Approximate values from a learned model for materials that may not exist (not simulated directly).

With ML-r²SCAN, we obtain for CsLiCaP2O7 in Pmc21 a cell volume per atom of 15.2 A^3/atom.

With ML-r²SCAN, we obtain for ScCu2Au in Pmmn a cell volume per atom of 15.3 A^3/atom.

Calculations on HoZrScPaCu2Cl12 in P-31c, #163 with ML-r2SCAN+U yield a cell volume per atom of 26.1 A^3/atom.

Calculations on ordered Cs9ZnHgSe4.5S4.5 in P1, #1 with ML-r2SCAN+rVV10 yield a cell volume per atom of 37.4 A^3/atom.

With ML-r²SCAN, we obtain for calcium nickel niobium nitride (CaNiNb2N4) in Cmcm, #63 a cell volume per atom of 11.2 A^3/atom.

Calculations on Ac3Ta2In3Cu6Pd3 in Pccm, #49 with ML-r²SCAN yield a cell volume per atom of 20.0 A^3/atom.

With ML-r2SCAN+rVV10, we obtain for the Na-Cd compound NaCd3 in Fm-3m, #225 a cell volume per atom of 21.8 A^3/atom.

Calculations on ordered Hg0.4Zn0.6S in C2, #5 with ML-r²SCAN yield a cell volume per atom of 22.1 A^3/atom.

With ML-r2SCAN+rVV10, we obtain for C6H15BrO2S in P-1, #2 a cell volume per atom of 9.34 A^3/atom.

With ML-HSE, we obtain for ordered Ba0.9375Sr0.0625Hf0.25Ti0.75Se3 in R3m, #160 a cell volume per atom of 27.3 A^3/atom.

With ML-r2SCAN+rVV10, we obtain for niobium rhenium oxide (NbReO6) in P21/m, #11 a cell volume per atom of 13.1 A^3/atom.

With ML-r2SCAN+rVV10, we obtain for copper magnesium aluminum selenide (CuMg2AlSe4) in I-42m, #121 a cell volume per atom of 23.4 A^3/atom.